Estimates, from a fitted model

# ML-estimated band gap [electron volts]; ML-estimated formation enthalpy [eV/atom]; ML-estimated Knoop hardness [HV]; ML-estimated Debye temperature [K]
N$_{0.15}$C$_{0.85}$: 2.74 0.16 3162 790
La$_{3}$BiWO$_{6.75}$S$_{2.25}$: 2.11 -2.68 414 300
KCu$_{0.4}$Ag$_{0.6}$SnSe$_{3}$: 1.43 -0.67 130 170
Be$_{2}$Si$_{0.2}$Ge$_{0.8}$O$_{4}$: 6.73 -2.75 1361 770
BiKRb2Br6 [No. 225]: 2.63 -1.48 47.5 130
Al0.5Ga1.5GeSe: 1.54 -0.47 424 310
Cs$_{3}$Ce$_{0.7}$La$_{0.3}$P$_{2}$S$_{8}$: 2.68 -1.38 158 180
InSbSe$_{5}$Sr$_{2}$ [No. 36]: 1.90 -1.26 205 200
KF$_{0.64}$Br$_{0.36}$: 7.93 -2.62 18.1 260
AsCa$_{2}$SbZn: 0.91 -0.96 393 290
Hg$_{3}$K$_{2}$O$_{4}$: 2.50 -0.90 174 170
Ho6Ag8Te2O19: 2.80 -2.10 540 310
Li7Ga3O8: 5.46 -2.25 530 600
Bi$_{13}$Cs$_{9}$S$_{24}$: 1.31 -0.72 81 160
Tb$_{0.6}$Yb$_{1.4}$MnCrO$_{6}$: 1.60 -3.03 1436 460
Ba2Ga4SiO10: 4.87 -2.73 847 420
LaSc(FeO3)2: 2.01 -2.83 856 510
NdPSZn: 1.64 -1.46 461 330
Ba$_{0.1}$Pb$_{1.9}$AuI$_{7}$: 1.38 -0.45 63 98
Ag1.94Rb0.06VO3F: 2.50 -1.57 234 210
Ba$_{2.92}$Sr$_{0.08}$YB$_{3}$O$_{9}$: 5.98 -3.25 587 380
Mn$_{0.7}$Zn$_{0.3}$Ga$_{2}$Se$_{4}$: 2.47 -0.79 276 240
Ag$_{2}$Na$_{2}$S$_{5}$SnZn: 2.16 -0.74 158 220
Ca$_{6}$S$_{8}$Ti [No. 225]: 2.22 -2.20 355 390
Eu$_{8}$S$_{15}$Sn$_{4}$: 1.66 -1.67 218 230
NaIn$_{0.8}$Fe$_{0.2}$O$_{2}$: 2.72 -1.86 420 440
Cl$_{2}$CoN$_{2}$Sr$_{2}$: 1.80 -1.49 284 270
Ag$_{2}$CoGeS$_{4}$: 1.93 -0.40 272 240
BeGeNa$_{2}$S$_{4}$: 3.62 -1.06 253 320
CeErTe$_{3}$: 0.67 -1.61 188 190
CaFeOTe: 1.63 -1.67 296 270
AgBaLaTe$_{3}$: 1.66 -1.48 152 170